- hexagonal Zr5CuSn3 [No. 193], Sn_Cu + Cu_Sn antisite pair, charge: 0: ML-DFT-r2SCAN energy to exchange two nearby atoms 1.4 eV
- In2SnS [I-42d], interstitial Sn: ML-r²SCAN with HSE06 band edges (remark: further charges may be stable) transition level above valence band (+1/0) 0.4 eV
- PbO (001)–CuPd (110) interface: ML-r²SCAN+rVV10 with HSE06 band edges electron barrier 0.8 eV
- monoclinic CdGa2O4 [No. 10]: ML-B3LYP (remark: without LO-TO splitting) highest zone-center phonon 693 cm-1
- monoclinic Pb3O(OH)2Br2(10-1) surface [No. 12], from the bulk band edges: ML-DFT-r2SCAN ionization potential 6.2 eV
- In (101)/single-layer PbI2 junction: ML-r²SCAN+rVV10 with HSE06 band edges (remark: this method failed a lab check) electron barrier -0.3 eV
- orthorhombic CaLaAu2 [No. 38]: ML-DFT-r2SCAN bulk modulus 62 GPa
- amorphous Ga2Mg2O5 on InAs: ML-r²SCAN with hybrid band edges (remark: a learned potential made the glass; this method failed a lab check) electron barrier 2.0 eV
- monoclinic CsTl(CO3)2 [No. 15]: ML-DFT-r2SCAN electron effective mass 0.9 m_e
- trigonal EuMg2Sb2 [No. 164]: ML-r²SCAN+rVV10 (remark: without LO-TO splitting) highest zone-center phonon 242 cm-1
- trigonal CaScPt2Ga2 [No. 164], neutral Sc-site vacancy (V_{Sc}), under scandium-rich conditions: ML-DFT-r2SCAN formation energy 3.5 eV
- rhombohedral Ba9Bi4S15 [No. 160]: ML-r²SCAN+rVV10 electron effective mass 0.6 m_e
- MgZr5Sn3 [P63/mcm], Zr and Mg on each other's sites, charge: 0: ML-DFT-r2SCAN energy to exchange two nearby atoms 1.0 eV
- cubic CsH [No. 198]: ML-r²SCAN+rVV10 hole mass 1.1 m_e
- Ag55In18Te8S19 glass: ML-r²SCAN with HSE06's shift (remark: a learned potential made the glass; this method failed a lab check) predicted Tauc gap 1.1 eV
- Ni3Bi2Sb [Cmc21]: ML-DFT-r2SCAN bulk modulus 102 GPa